crystal & symmetry & case & functional & remark & result \\
\hline
β-In$_{0.25}$Al$_{0.75}$GaO$_3$/β-Ga$_{0.75}$Al$_{1.25}$O$_3$ heterojunction, strained to β-Ga$_2$O$_3$ ($\bar{2}$01) & - & - & an ML model of a dielectric-dependent hybrid with spin–orbit coupling & this method failed a lab check & conduction-band offset (second layer minus the first layer) 0.49 eV \\
Y4Bi3 & I-43d & - & ML-r2SCAN, quasi-harmonic to first order & - & average linear CTE at 300 K (r2SCAN) 13.9 10⁻⁶/K \\
Ag$_2$NbO$_3$ & P$\bar{3}$ & - & ML-r²SCAN & - & predicted E$_g$ 0.00 eV \\
Ga$_2$SiTe & I$\bar{4}$2d & - & ML-HSE06 & without LO-TO splitting & highest-frequency Γ mode without LO–TO splitting 420 cm^-1 \\
CuGaMoO$_5$ & Pca2$_1$ & boron interstitial & an ML model of the study of a defect (r2SCAN, against HSE06's band edges) & further charges may be stable & defect formation enthalpy at mid-gap E$_F$ under the growth conditions most favourable to the defect 3.26 eV \\
SnMoO$_4$ & P2$_1$/c & neutral oxygen vacancy defect, O-rich limit & ML-r²SCAN & - & formation enthalpy 4.43 eV \\
C2/c LaNbO$_4$(010)/Pm$\bar{3}$m BaSnO$_3$(110), coincidence cell 2 & - & - & ML-r2SCAN+rVV10 with HSE06 band edges & - & valence-band offset (film minus the substrate) -0.05 eV \\
CuGa$_3$Se$_2$S$_2$ & Pmc2$_1$ & carriers: holes & ML-HSE06 with spin-orbit coupling where it matters, averaged at 300 K, over all directions & - & HSE06 mean hole effective mass m$_h$* 0.80 m_0 \\
β-Ga$_{1.25}$Al$_{0.75}$O$_3$/β-In$_{0.5}$Al$_{1.5}$O$_3$ heterojunction, strained to β-In$_{0.25}$Ga$_{1.75}$O$_3$ ($\bar{2}$01) & - & - & an ML model of a dielectric-dependent hybrid with spin–orbit coupling & this method failed a lab check & valence-band offset (first layer minus the second layer) 0.07 eV \\
GaN–a-Al$_{0.9}$Sr$_{0.1}$O$_{1.45}$ interface & - & - & ML-r2SCAN with hybrid band edges & a learned potential made the glass; this method failed a lab check & conduction-band offset ΔE$_c$ (barrier for electrons) 2.51 eV \\
I4/mmm In(110) grown on I$\bar{4}$2d ZnCN$_2$(110) & - & - & ML-r2SCAN+rVV10 & this method failed a lab check & work of separation 0.47 J/m2 \\
Ca$_2$Y$_2$Hf$_4$N$_7$ & P3m1 & - & ML-r²SCAN & - & E$_{form}$ -1.76 eV/atom \\
Y2CuZn7 & P-4m2 & (113) surface & ML-r²SCAN & - & workfunction 3.95 eV \\
V3Ge on β-Ga2O3(010) & - & - & ML-r²SCAN & - & areal energy density of the interface 0.92 J/m2 \\
Cu$_2$SiSe$_4$S$_5$ & Ibca & carbon incorporated on the sulfur sublattice & ML-r2SCAN with HSE06 band edges & further charges may be stable & (0/-) defect level above the top of the valence band 0.96 eV \\
glassy Hf$_{0.82}$Mg$_{0.18}$O$_{1.82}$ & - & - & ML-r2SCAN+rVV10 & a learned potential made the glass & density ρ 8.77 g/cm^3 \\
Hf$_4$Ga$_2$Fe$_{14}$N$_5$ & I4/mcm & (112) slab & ML-r²SCAN & - & workfunction 4.09 eV \\
film of Ir(111) on ilmenite-type MgTiO$_3$(10$\bar{1}$4) & - & - & ML-r2SCAN+rVV10 & this method failed a lab check & work of separation 1.20 J/m2 \\
Hg$_5$CN$_2$ & I$\bar{4}$m2 & - & ML-r2SCAN+rVV10 & - & E$_{form}$ 0.26 eV/atom \\
K$_4$CaBe$_6$O$_9$ & P31m & Be/Ca site exchange, charge: 0 & ML-r²SCAN & - & formation energy of a close antisite pair 2.61 eV \\
CuSbTeSe & Pnma & (001) slab & an ML model of the study of adsorption in HSE06+D4 (starting from r2SCAN+rVV10's structures) & - & ΔE_H* (HSE06+D4) 0.71 eV \\
Ba$_3$Cu$_{13}$Bi$_3$S$_{14}$ & Cm & - & ML-r2SCAN+rVV10 & - & E$_{form}$ -0.67 eV/atom \\
CuZn(110) on LaAlO3(11−20) (rhombohedral perovskite structure) & - & - & ML-r2SCAN+rVV10 with HSE06 band edges & - & n-type SBH 1.59 eV \\
amorphous Nb43Mo36Ti21 oxide & - & - & ML-r2SCAN+rVV10 & a learned potential made the glass & density ρ 4.31 g/cm^3 \\
CrPt$_3$O$_6$ & R$\bar{3}$m & - & ML-r2SCAN+U & - & E$_{form}$ -0.97 eV/atom \\
In$_{0.0625}$Al$_{0.125}$Ga$_{0.8125}$N/Ga$_{0.625}$Al$_{0.375}$N heterojunction, strained to Al$_{0.1875}$Ga$_{0.8125}$N (0001) & - & - & ML-HSE06 with spin–orbit coupling & this method failed a lab check & valence-band offset (first layer minus the second layer) 0.28 eV \\
F$\bar{4}$3m InAs(110) grown on Pnnm FeSe$_2$(010) & - & - & ML-r2SCAN+rVV10 & this method failed a lab check & work of separation 0.87 J/m2 \\
CrTi on top of a-HfO$_2$, with 7 O/nm² at the interface & - & - & ML-r²SCAN & a learned potential made the glass & work of separation with slabs frozen at the interface geometry 3.58 J/m2 \\
SrPt$_{12}$ & I4/mmm & - & ML-r²SCAN & - & modulus of rigidity 52 GPa \\
glassy Se$_{0.67}$In$_{0.18}$Ag$_{0.15}$ & - & - & ML-r2SCAN with HSE06's shift & a learned potential made the glass; this method failed a lab check & predicted E$_g$ (Tauc) 0.87 eV \\
Mg3Mn2Te4Se & P21/c & I on Te's site & ML-r2SCAN with HSE06 band edges & further charges may be stable & (+/0) defect level above the top of the valence band 2.43 eV \\
glassy Se$_{0.97}$Sb$_{0.03}$ & - & - & ML-r2SCAN with HSE06's shift & a learned potential made the glass; this method failed a lab check & predicted E$_g$ (Tauc) 1.41 eV \\